| Formula | Functional | Remark | Effective work function [eV] |
|---|---|---|---|
| NbMg on amorphous ZrO2 | ML-DFT-r2SCAN | a learned potential made the glass; this method failed a lab check | 3.54 |
| Zr₃Fe gate electrode on a-Al₂O₃ | ML-DFT-r2SCAN | a learned potential made the glass; this method failed a lab check | 3.64 |